Estimates, from a fitted model

# ML-estimated heat of formation [eV/atom]; ML-estimated volume per atom [Å³]; ML-estimated Debye temperature [K]; ML-estimated modulus of compression [GPa]; ML-estimated linear thermal expansion coefficient [10⁻⁶ K⁻¹]
TlOF: -1.34 13.6 246 125 12.4
Fe₉Zr₂Si₈O₂₉: -2.57 11.3 552 141 6.0
Cu₆Y: -0.17 14.4 336 112 14.8
SrCaF₄: -4.24 14.9 420 73 19.4
Ge4Bi2O7 (R-3m): -1.49 15.8 283 63 11.6
Co₂GeMo: -0.21 12.5 351 221 10.3
LaTlCs₂Br₆: -1.92 42 113 14.4 29.1
YSr₂: 0.04 46 165 18.3 20.3
Li₃BO₂ (No. 136): -2.11 9.5 660 58 19.8
Ga₃O₉V₄: -2.36 10.3 531 185 9.4
MnCl: -1.04 21 231 25.6 25.9
SnZr₃O₈: -3.34 11.5 527 192 6.2
Sn₁₁Ce₃ (No. 71): -0.52 27 203 58 16.6
Hf₃CaMg₃F₂₀: -4.02 15.4 385 62 1.7
Sc₆NO₁₂: -3.36 11.4 595 166 10.2
AlI (I41/amd): -0.48 32 175 19.1 27.5